Estimates for ideal, clean interfaces

{"formula": "P63/mmc NiAs(10-10) on P4/mbm Hf3Si2(110)", "xc": "surrogate r2SCAN+rVV10", "interface separation energy [J/m2]": 4.23}
{"formula": "cubic CoAl(110)/cubic NaCl(110) junction", "xc": "surrogate r2SCAN+rVV10", "remark": "this method failed a lab check: work of separation", "interface separation energy [J/m2]": 0.58}